Estimated by a model fitted to DFT

VRh3(110) [Pm-3m] deposited on LiGa(111) [Fd-3m]; surrogate r2SCAN+rVV10; work of interfacial separation 3.26 J m⁻²
Im-3m W(110) on Pm-3n V3Si(100); surrogate r2SCAN+rVV10; work of interfacial separation 5.23 J m⁻²
Ni3Se2(10-11) [R32] deposited on Sr2Nb2O7(010) [Cmc21]; surrogate r2SCAN+rVV10 (remark: this method failed a lab check: work of separation); work of interfacial separation 0.44 J m⁻²
ScRh3(100) [Pm-3m] deposited on Ni2Ge(001) [Pnma]; surrogate r2SCAN+rVV10; work of interfacial separation 3.86 J m⁻²
Pd7Se2(10-1) [P21/c] deposited on CaCN2(01-12) [R-3m]; surrogate r2SCAN+rVV10 (remark: this method failed a lab check: work of separation); work of interfacial separation 0.89 J m⁻²
P-421c Pd4S(001) on P4/mmm FePt(001); surrogate r2SCAN+rVV10; work of interfacial separation 4.09 J m⁻²
PtGe2(010) [Pnnm] deposited on Ir4Si5(001) [P21/m]; surrogate r2SCAN+rVV10; work of interfacial separation 2.78 J m⁻²
Cu(100) [Fm-3m] deposited on V3Sn(100) [Pm-3n]; surrogate r2SCAN+rVV10; work of interfacial separation 3.27 J m⁻²
Cu(001)/fluorite-type SrF2(111) stack; surrogate r2SCAN+rVV10 (remark: this method failed a lab check: a work of adhesion's change between two substrates); work of separation (WoS) 0.49 J m⁻²
PdHg(110) [P4/mmm] deposited on CsS(101) [Immm]; surrogate r2SCAN+rVV10 (remark: this method failed a lab check: work of separation); work of interfacial separation 0.45 J m⁻²
CuPd(110)/B-ended aluminium diboride-type MgB2(10−14) stack; surrogate r2SCAN+rVV10 (remark: this method has passed no lab check, and failed one on pairs that react); work of separation (WoS) 2.94 J m⁻²
NbN(10-11) [P-6m2] deposited on KInTe2(110) [I4/mcm]; surrogate r2SCAN+rVV10 (remark: this method failed a lab check: work of separation); work of interfacial separation 2.07 J m⁻²